Estimates, from a fitted model

# ML-estimated fundamental gap [eV]
Cs2LiNbO6 | 3.82
Mn2SnHgS4 | 1.81
Ca4Sn2PdS9 | 1.64
RbDyZnS$_{3}$ | 3.27
CsEuSiTe$_{4}$ | 1.26
Rb$_{3}$GaSb$_{2}$ | 0.96
CdNiSe$_{2}$ | 0.60
Sr3SiCl2O4 | 5.84
CsEuMg$_{3}$Br$_{9}$ | 3.72
CsCdIBr$_{4}$ | 2.87
Al$_{3}$CrTaS$_{10}$ | 1.58
AgPr(PS3)2 (P-1, triclinic) | 2.53
LiSbB6 | 2.21
Cu$_{2}$GeS$_{1.62}$Se$_{1.38}$ | 1.34
Ag$_{3}$ErCl$_{6}$ | 3.72
Tl$_{2}$Cr$_{2}$SeO$_{3}$ | 1.01
Rb$_{6}$LiAlZnS$_{6}$ | 3.57
Ag$_{2}$InSc$_{0.9}$Fe$_{0.1}$O$_{4}$ | 2.83
Sn$_{0.84}$Co$_{0.16}$O$_{2}$ | 3.21
Ni$_{0.96}$Co$_{0.04}$AlB$_{14}$ | 1.48
PtAu$_{2}$S$_{2}$ | 1.28
H0.02Ag1.98MoO4 | 3.37
CsCu$_{2}$TeS$_{6}$ | 1.82
WS$_{0.8}$Se$_{1.2}$ | 1.80
ZnCoGa$_{4}$S$_{8}$ | 2.56
Ag$_{2}$Ga$_{2}$SiSe$_{6}$ | 2.33
PtSe0.08S1.92 | 0.90
AsGe0.5S0.5 | 1.14
SrLa$_{2}$Se$_{5}$O$_{14}$ | 4.74
Co$_{1.4}$Fe$_{0.6}$O$_{3}$ | 1.35
Li$_{0.95}$Zn$_{0.05}$Ge$_{1.97}$Ga$_{0.03}$N$_{3}$ | 3.80
Cu$_{2}$SrWO$_{6}$ | 2.23